Surrogate-model predictions

Formula; Symmetry; System; Functional; Remark; Result
alpha-Al2O3; R-3c; W atom occupying an Al lattice site complexed with interstitial Cu; surrogate HSE; -; binding energy (positive if they attract) (W_Al(-1) + Cu_i(-1) → W_Al–Cu_i(-2)) 2.04 eV
monoclinic HfO2; P21/c; I atom occupying an O lattice site complexed with interstitial Na; ML-predicted HSE; -; binding energy (positive if they attract) (I_O(+5) + Na_i(+1) → I_O–Na_i(+6)) -0.75 eV
hexagonal GaN; -; Y atom occupying a Ga lattice site complexed with an Y atom occupying a Ga lattice site; ML-predicted HSE; -; binding energy (positive if they attract) (Y_Ga(0) + Y_Ga(0) → Y_Ga–Y_Ga(0)) -0.11 eV
monoclinic Ga2O3; -; Cu atom occupying a Ga lattice site complexed with a F atom occupying an O lattice site; ML-predicted HSE; shallow levels aren't counted; transition level below conduction band (0/-1) 1.79 eV
3C-SiC; -; Bi atom occupying a Si lattice site complexed with a S atom occupying a C lattice site; estimated HSE; shallow levels aren't counted; transition level above valence band (+3/+2) 1.69 eV
ZnGaInO4; P2/m; I atom occupying an O lattice site complexed with antisite O on the Ga sublattice, ordered alloy phase; ML-HSE; -; binding energy (positive if they attract) (I_O(+2) + O_Ga(+2) → I_O–O_Ga(+4)) 0.43 eV
fcc Rh; Fm-3m; interstitial F diffusion; estimated r²SCAN; -; migration barrier 0.85 eV
wurtzite AlN; P63mc; K atom occupying an Al lattice site complexed with interstitial Cr; ML-predicted HSE; shallow levels aren't counted; transition level above valence band (+1/0) 1.4 eV
ordered zincblende Si0.5Ge0.5; F-43m; interstitial Ru diffusion, charge state +1; ML-predicted r²SCAN; -; migration barrier 0.9 eV
cubic BAs; -; antisite As on the B sublattice complexed with a Zn atom occupying a B lattice site; estimated HSE; -; binding energy (positive if they attract) (As_B(0) + Zn_B(-1) → As_B–Zn_B(-1)) 0.11 eV
diamond cubic Si; Fd-3m; substitutional In complexed with interstitial Cl; estimated HSE; -; binding energy (positive if they attract) (In_Si(-1) + Cl_i(+1) → In_Si–Cl_i(0)) 0.73 eV
cassiterite (SnO2); -; B atom occupying a Sn lattice site complexed with a B atom occupying a Sn lattice site; surrogate HSE; -; binding energy (positive if they attract) (Fermi level at the conduction band's bottom) -0.09 eV
monoclinic ZrO2; P21/c; interstitial Cr diffusion, charge state 0; estimated HSE; -; migration barrier 2.4 eV
wurtzite ZnO; P63mc; interstitial C complexed with interstitial Li; ML-predicted HSE; shallow levels aren't counted; transition level above valence band (+3/+2) 0.55 eV
hexagonal GeO2; -; Ga atom occupying a Ge lattice site complexed with interstitial vanadium; ML-HSE; -; binding energy (positive if they attract) (Ga_Ge(-1) + vanadium_i(+1) → Ga_Ge–vanadium_i(0)) 1.3 eV
2H-MoS2; -; Ge atom occupying a Mo lattice site complexed with a Ta atom occupying a Mo lattice site; ML-HSE; shallow levels aren't counted; transition level above valence band (-2/-3) 1.23 eV
zincblende GaAs; F-43m; Ag atom occupying a Ga lattice site complexed with a Na atom occupying a Ga lattice site; estimated HSE; shallow levels aren't counted; transition level above valence band (-1/-2) 0.4 eV
zincblende GaP; F-43m; interstitial Sn diffusion, charge state +1; ML-predicted HSE; -; migration barrier 1.19 eV
HfZrO4; Pc; Si on Zr's site next to interstitial Cu, an ordered alloy; ML-predicted HSE; -; binding energy (positive if they attract) (Si_Zr(0) + Cu_i(+1) → Si_Zr–Cu_i(+1)) 0.96 eV
alpha-SnO; -; Na atom occupying a Sn lattice site complexed with interstitial F; ML-HSE; -; binding energy (positive if they attract) (Na_Sn(-1) + F_i(0) → Na_Sn–F_i(-1)) 0.57 eV
β-Si3N4; -; In atom occupying a Si lattice site complexed with a Zr atom occupying a Si lattice site; ML-HSE; shallow levels aren't counted; transition level above valence band (0/-1) 0.6 eV
h-BN; P63/mmc; Y on B's site next to a vacancy of B; ML-predicted HSE; -; binding energy (positive if they attract) (between neutral defects) 3.86 eV
bixbyite Sc2O3; Ia-3; interstitial Co diffusion, charge state 0; ML-HSE; -; migration barrier 0.84 eV
rhombohedral AlLaO3; R-3c; Mo atom occupying an Al lattice site complexed with interstitial N; ML-HSE; -; binding energy (positive if they attract) (between neutral defects) 2.21 eV
C; Fd-3m; B on C's site next to interstitial N; ML-estimated HSE; shallow levels aren't counted; transition level above valence band (0/-1) 3.06 eV
fluorite-type CaF2; Fm-3m; interstitial Sb diffusion, charge state +1; ML-predicted r²SCAN; -; migration barrier 1.16 eV
zincblende ZnSe; F-43m; interstitial W diffusion, charge state 0; ML-predicted r²SCAN; -; migration barrier 1.11 eV
zircon-type ZrSiO4; I41/amd; interstitial Pd diffusion, charge state 0; estimated r²SCAN; -; migration barrier 0.12 eV
rhombohedral TaLiO3; R3c; interstitial Sb diffusion, charge state +5; ML-predicted r²SCAN; -; migration barrier 3.49 eV
A-La2O3; -; Si atom occupying a La lattice site complexed with interstitial H; ML-HSE; -; binding energy (positive if they attract) (Si_La(-1) + H_i(-1) → Si_La–H_i(-2)) 0.56 eV
alpha-quartz SiO2; -; interstitial K complexed with interstitial Li; ML-predicted HSE; -; binding energy (positive if they attract) (K_i(+1) + Li_i(+1) → K_i–Li_i(+2)) -1.02 eV